Task: estimate the ML-r²SCAN result for Ca₂CuIn₈ (P4/mmm).
Answer: elastic constant (C12) 31 GPa

Task: estimate the ML-r²SCAN result for Ga2In3Pt2 (C2/m).
Answer: elastic constant (C12) 74 GPa

Q: What does ML-r²SCAN give for AuFZr (Cmc2₁)?
A: The elastic constant (C12) is 85 GPa.

Q: What does ML-r²SCAN give for Cs6TeO6 (R-3)?
A: The elastic constant (C12) is 26 GPa.

Task: estimate the ML-r²SCAN result for C₃Hf₄Nb₂S₃ (C2/c).
Answer: elastic constant (C12) 97 GPa

Q: What does ML-r²SCAN give for AuPt₂Sc₃Zn₃ (P6̄2m)?
A: The elastic constant (C12) is 109 GPa.

Q: What does ML-r2SCAN+rVV10 give for Ba₂FeScTe₅ (Cmc2₁)?
A: The elastic constant (C12) is 22 GPa.

Task: estimate the ML-r2SCAN+rVV10 result for GeLa₄PbSe₂ (P2/m).
Answer: elastic constant (C12) 32 GPa

Task: estimate the ML-r²SCAN result for HfO₆PtSr₂ (P2₁/c).
Answer: elastic constant (C12) 142 GPa

Task: estimate the ML-r²SCAN result for Ni₃SiZr₂ (P6₃/mmc).
Answer: elastic constant (C12) 106 GPa

Task: estimate the ML-r²SCAN result for LaAg6Ga2 (P4/mmm).
Answer: elastic constant (C12) 53 GPa

Task: estimate the ML-r²SCAN result for CaCd (Pm-3m).
Answer: elastic constant (C12) 29 GPa

Task: estimate the ML-r²SCAN result for BaSc₅Te₆ (Cmmm).
Answer: elastic constant (C12) 21 GPa

Q: What does ML-r2SCAN+U give for HfIrO₆Sr₂ (P1̄)?
A: The elastic constant (C12) is 139 GPa.

Task: estimate the ML-r²SCAN result for BiMnTi (F4̄3m).
Answer: elastic constant (C12) 34 GPa

Task: estimate the ML-r²SCAN result for yttrium gallium garnet (Ia3̄d).
Answer: elastic constant (C12) 114 GPa

Q: What does ML-r2SCAN+U and HSE06 give for Cu₃FO₁₃Sc₇ (R3c)?
A: The elastic constant (C12) is 123 GPa.

Task: estimate the ML-r²SCAN result for La2AlSi3 (Imm2).
Answer: elastic constant (C12) 48 GPa

Q: What does ML-r²SCAN give for Ce₃Ge₂Np₃S₃Se (C2/m)?
A: The elastic constant (C12) is 31 GPa.

Q: What does ML-r²SCAN give for Hf7Al4Pt56Rh (Pm-3m)?
A: The elastic constant (C12) is 211 GPa.

Task: estimate the ML-r²SCAN result for HfSb₆V₆ (P6/mmm).
Answer: elastic constant (C12) 56 GPa

Q: What does ML-r²SCAN give for CeZnPN (R-3m)?
A: The elastic constant (C12) is 77 GPa.

Q: What does ML-r²SCAN give for thorium oxytelluride (P4/nmm)?
A: The elastic constant (C12) is 58 GPa.

Q: What does ML-r2SCAN+rVV10 give for Tb5HgSe4 (I4/m)?
A: The elastic constant (C12) is 38 GPa.